{"compound": "Sr2La6Mg3IrO16", "space_group": "C2/m", "method": "ML-DFT (r2SCAN)", "transverse speed of sound [km/s]": 3.14}
{"compound": "K₂Cr₂F₇", "space_group": "Fd3̄m", "method": "ML-r2SCAN+U", "transverse speed of sound [km/s]": 3.17}
{"compound": "Sc₅Zn₇Si₃Ru₆C₃", "space_group": "Cm", "method": "ML-DFT (r2SCAN)", "transverse speed of sound [km/s]": 3.16}
{"compound": "ZnSnNP", "space_group": "R3m", "method": "ML-r2SCAN+rVV10", "transverse speed of sound [km/s]": 3.10}
{"compound": "IrMn₂B₂", "space_group": "P4/mbm", "method": "ML-DFT (r2SCAN)", "transverse speed of sound [km/s]": 3.65}
{"compound": "Cs₃Bi₂F₉", "space_group": "P3̄m1", "method": "ML-r2SCAN+rVV10", "transverse speed of sound [km/s]": 1.49}
{"compound": "Sr₃(BO₃)(VO₄)", "space_group": "P6₃mc", "method": "ML-DFT (r2SCAN)", "transverse speed of sound [km/s]": 2.94}
{"compound": "SrNb₂Co₇RuO₂₂", "space_group": "C2", "method": "ML-r2SCAN+U", "transverse speed of sound [km/s]": 3.32}
{"compound": "Hf₆O", "space_group": "Cmmm", "method": "ML-DFT (r2SCAN)", "transverse speed of sound [km/s]": 2.40}
{"compound": "Sr₃As₂", "space_group": "C2/m", "method": "ML-DFT (r2SCAN)", "transverse speed of sound [km/s]": 2.08}
{"compound": "Y₂CrAgC", "space_group": "P4/mmm", "method": "ML-DFT (r2SCAN)", "transverse speed of sound [km/s]": 3.23}
{"compound": "Cu2Tl2TeEu3", "space_group": "C2", "method": "ML-DFT (r2SCAN)", "transverse speed of sound [km/s]": 1.54}
{"compound": "Ca₃As₂", "space_group": "R3c", "method": "ML-DFT (r2SCAN)", "transverse speed of sound [km/s]": 2.62}
{"compound": "Ag₂Cr₂RhS₆", "space_group": "C2/m", "method": "ML-DFT (r2SCAN)", "transverse speed of sound [km/s]": 1.85}
{"compound": "HfCo₇", "space_group": "P4/mmm", "method": "ML-DFT (r2SCAN)", "transverse speed of sound [km/s]": 2.77}
{"compound": "LuGa₇O₁₂", "space_group": "P1̄", "method": "ML-DFT (r2SCAN)", "transverse speed of sound [km/s]": 3.34}
{"compound": "Hg₂Ni₂F₇", "space_group": "Fd3̄m", "method": "ML-r2SCAN+U", "transverse speed of sound [km/s]": 2.08}
{"compound": "GeW₂S₆", "space_group": "P2₁/c", "method": "ML-r2SCAN+rVV10", "transverse speed of sound [km/s]": 2.22}
{"compound": "Ba2BiAs2", "space_group": "Immm", "method": "ML-DFT (r2SCAN)", "transverse speed of sound [km/s]": 1.76}
{"compound": "Ni₃ZnSi₄As", "space_group": "C2/c", "method": "ML-DFT (r2SCAN)", "transverse speed of sound [km/s]": 3.12}
{"compound": "YMg₄ScSe₉S₉", "space_group": "Cmmm", "method": "ML-DFT (r2SCAN)", "transverse speed of sound [km/s]": 2.48}
{"compound": "LaZnSiSb", "space_group": "Cmm2", "method": "ML-r2SCAN+rVV10", "transverse speed of sound [km/s]": 2.46}
{"compound": "VPt₂Al₃", "space_group": "Pmma", "method": "ML-DFT (r2SCAN)", "transverse speed of sound [km/s]": 2.78}
{"compound": "La8MgZn4Si2Ag", "space_group": "P6322", "method": "ML-DFT (r2SCAN)", "transverse speed of sound [km/s]": 1.89}
{"compound": "Au₈Al", "space_group": "I4/mmm", "method": "ML-DFT (r2SCAN)", "transverse speed of sound [km/s]": 1.031}
{"compound": "Ca3CuIn2", "space_group": "P4/mmm", "method": "ML-DFT (r2SCAN)", "transverse speed of sound [km/s]": 2.23}
{"compound": "Y₃PtCu₂Al₃", "space_group": "P6̄2m", "method": "ML-DFT (r2SCAN)", "transverse speed of sound [km/s]": 2.40}
{"compound": "ReCaP", "space_group": "Pnma", "method": "ML-DFT (r2SCAN)", "transverse speed of sound [km/s]": 2.89}
{"compound": "Zr₈TiN₈", "space_group": "Pbca", "method": "ML-DFT (r2SCAN)", "transverse speed of sound [km/s]": 4.56}
{"compound": "NdOs4P12", "space_group": "Im-3", "method": "ML-DFT (r2SCAN)", "transverse speed of sound [km/s]": 3.91}
{"compound": "Ba₅Ni₃", "space_group": "I4/mcm", "method": "ML-DFT (r2SCAN)", "transverse speed of sound [km/s]": 1.22}
{"compound": "Mn₃NiGe₂", "space_group": "Ibam", "method": "ML-DFT (r2SCAN)", "transverse speed of sound [km/s]": 2.44}